Surrogate-model predictions

## Hf5Te4(100) [I4/m]/Sr3P4(010) [Fdd2] junction
estimated r2SCAN+rVV10 results
remark: this method failed a lab check: work of separation
work of separation: 0.68 J/m²

## I-4 ZnIn2Se4(001) on Fm-3m NaCl(100)
estimated r2SCAN+rVV10 results
work of separation: 0.46 J/m²

## Pmmn Cu3Sn(100) on Fm-3m LaMg3(111)
estimated r2SCAN+rVV10 results
work of separation: 2.27 J/m²

## AlB2(10-11) [P6/mmm]/Sn(100) [I4_1/amd] junction
estimated r2SCAN+rVV10 results
work of separation: 1.24 J/m²

## Pnma BaH2(001) on F-43m ZnSe(111)B
estimated r2SCAN+rVV10 results
work of separation: 1.51 J/m²

## interface between CoAl(110) and TiAl-terminated Ti3AlC(001)
estimated r2SCAN+rVV10 results
remark: this method has passed no lab check, and failed one on pairs that react
work of separation: 3.46 J/m²

## NbAu2(10-10) [P6/mmm]/ZrO2(111) [Fm-3m] junction
estimated r2SCAN+rVV10 results
remark: this method failed a lab check: work of separation
work of separation: 2.16 J/m²

## Ti(0001) on ZrSiO4(100) (zircon structure)
estimated r2SCAN+rVV10 results
remark: this method failed a lab check: a work of adhesion's change between two substrates
work of separation: 2.11 J/m²

## W2C(111) [Pbcn]/TbN(100) [Fm-3m] junction
estimated r2SCAN+rVV10 results
remark: this method failed a lab check: work of separation
work of separation: 3.18 J/m²

## Cd(0001) [P6_3/mmc]/Ba3SnO(111) [Pm-3m] junction
estimated r2SCAN+rVV10 results
work of separation: 1.33 J/m²

## HfSiS(001) [P4/nmm]/In(110) [I4/mmm] junction
estimated r2SCAN+rVV10 results
work of separation: 0.41 J/m²

## Pnnm CuSe2(010) on P-1 HfZrO4(001) [baddeleyite (001)]
estimated r2SCAN+rVV10 results
remark: this method failed a lab check: work of separation
work of separation: 0.49 J/m²